Estimates for ideal, clean interfaces

## Pca21 CoAsS(010) on P4mm BaTiO3(110)
surrogate r2SCAN+rVV10 results
work of separation: 1.06 J/m²

## hexagonal HfB2 (11-20)/cubic ScSe (100) junction
surrogate r2SCAN+rVV10 results
work of separation: 2.35 J/m²